LaMg2Nb2Si2 in P3, (10-11) surface; ML-RPBE; RPBE ΔE_ads(*C) 1.67 eV
Na21V2CuAs7Se32 in Cm, (010) surface; ML-BEEF-vdW, on RPBE's structures; E_ads(H) from BEEF-vdW -0.06 eV
MnAl3Ge in F-43m, no. 216, (100) surface plane; ML-RPBE; RPBE ΔE_ads(*H) -0.22 eV
Sr3HfP2S2 in Cmmm, (100) surface; an ML model of the study of adsorption in HSE06+D4 (starting from r²SCAN+rVV10's structures); energy of adsorption of CO from the D4-corrected HSE06 hybrid functional -0.71 eV
Ba2CaBi2 in Pnma, no. 62, (110) surface plane; ML-RPBE; RPBE ΔE_ads(*H) 0.27 eV
Cs2TlInI6 in Fm-3m, no. 225, (110) surface plane; ML-RPBE; RPBE ΔE_ads(*N) 2.59 eV
Mn5Ga in Cmmm, no. 65, (010) surface plane; an ML model of the study of adsorption in HSE06+D4 (starting from r²SCAN+rVV10's structures); HSE06-D4 E_ad of S -2.92 eV
Ti3SeN3 in I-43m, no. 217, (100) surface plane; ML-RPBE; CO adsorption energy (RPBE) -0.50 eV
ordered AgIn0.5Al0.5O2 in P3, no. 143, (10-10) surface plane; ML-RPBE; RPBE ΔE_ads(*N) 2.47 eV
CaY4Ni2Bi in I4/mcm, no. 140, (100) surface plane; ML-r2SCAN; meta-GGA (r2SCAN) adsorption energy for *O -3.50 eV
Sc5O4N in I4/m, no. 87, (210) surface plane; an ML model of the study of adsorption in HSE06 (starting from r²SCAN+rVV10's structures); E_ads of CO (HSE06) -1.31 eV
Ti4Ni3Cu in P2, no. 3, (10-1) surface plane; an ML model of the study of adsorption in HSE06+D4 (starting from r²SCAN's structures); energy of adsorption of CO from the D4-corrected HSE06 hybrid functional -2.95 eV
PbGa4O7 in C2/c, no. 15, (110) surface plane; ML-RPBE; RPBE ΔE_ads(*N) 2.46 eV
Y2Ir4CuP3 in P-4m2, no. 115, (110) surface plane; ML-RPBE; RPBE ΔE_ads(*H) -0.67 eV
LaNi in R-3m, no. 166, (11-23) surface plane; ML-r2SCAN; CO adsorption energy using the regularized-restored SCAN (r²SCAN) functional -2.23 eV
BaGeC in R-3m, no. 166, (0001) surface plane; ML-r2SCAN; H2O adsorption energy using the regularized-restored SCAN (r²SCAN) functional -0.76 eV